CdPSb (space group I2<sub>1</sub>2<sub>1</sub>2<sub>1</sub>) was studied in ML-DFT-r2SCAN, where its m<sub>h</sub>* equals 0.38 m_0.

Be<sub>3</sub>Ga<sub>4</sub>Ni<sub>4</sub> (space group Pmmm) was studied in ML-DFT-r2SCAN, where its ω<sub>p</sub> equals 5.09 eV.

Within ML-r²SCAN+rVV10, V_{Sn}^{0} in stannite-type Cu2HgSnTe4 (in the tin-rich limit) is found to have a formation enthalpy of 1.90 eV.

Within ML-r²SCAN+rVV10, Tl(0001)/NbSi<sub>2</sub>(11−21) (C40 structure) (remark: this method failed a lab check) is found to have a work of separation of 1.35 J/m^2.

BeN<sub>4</sub>Sb<sub>2</sub>(11-20) surface (space group R-3) was studied in ML-r²SCAN+rVV10, where its specific surface energy equals 1.40 J/m^2.

A neutral La vacancy in La2Er2GaSn (space group P-43m) (La-rich) was studied in ML-DFT-r2SCAN, where its formation enthalpy equals 1.25 eV.

Within ML-DFT-r2SCAN, non-crystalline Si<sub>16.5</sub>Al<sub>15</sub>B<sub>5.1</sub>O<sub>63.3</sub> (remark: a learned potential made the glass) is found to have an ε(0) of 5.11.

the monoclinic TaAs<sub>2</sub>(20-1)/tetragonal HgCdTe<sub>2</sub>(001) [zincblende (100)] interface was studied in ML-r²SCAN+rVV10 with HSE06 band edges (remark: this method failed a lab check), where its n-type Schottky barrier height equals -0.01 eV.

B<sub>2</sub>CaO<sub>8</sub>Ti<sub>2</sub> (space group P-1) (temp. 300 K) was studied in ML-DFT-r2SCAN, where its lattice thermal conductivity κ<sub>l</sub> in the absence of isotopic disorder equals 4.6 W m⁻¹ K⁻¹.

crystalline WV on amorphous ZrO2 with 7 O/nm² between them was studied in ML-DFT-r2SCAN (remark: a learned potential made the glass; this method failed a lab check), where its effective work function of the metal on the dielectric equals 4.24 eV.

CaPbS<sub>2</sub> (space group C2/m) (temp. 300 K) was studied in ML-DFT-r2SCAN, where its lattice thermal conductivity κ<sub>l</sub> in the absence of isotopic disorder equals 2.17 W m⁻¹ K⁻¹.

Within ML-r²SCAN+D3, non-crystalline gallium-silicon-antimony-tellurium-selenium (14 at.% Ga, 10 at.% Si, 30 at.% Sb, 40 at.% Te and 6 at.% Se) (remark: a learned potential made the glass) is found to have an estimated E<sub>g</sub> excluding tail states of 1.15 eV.

Within ML-DFT-HSE06, a Sn<sub>In</sub> center in Ga<sub>3</sub>InN<sub>4</sub> (space group P3m1) (remark: further charges may be stable) is found to have a (+/0) CTL above the VBM of 1.83 eV.

Within ML-HSE06+SOC, GaSb/In0.5Ga0.5P0.5Sb0.5 on InAs(001) (remark: this method failed a lab check) is found to have a valence band offset (GaSb relative to In<sub>0.5</sub>Ga<sub>0.5</sub>P<sub>0.5</sub>Sb<sub>0.5</sub>) of 0.33 eV.

Within ML-DFT-r2SCAN, the (001) surface of Zr2GeAs3 (space group P-4m2) is found to have a work function φ of 5.32 eV.

La<sub>4</sub>Rh<sub>2</sub>Ru (space group C2/m) was studied in ML-DFT-r2SCAN, where its incompressibility equals 55 GPa.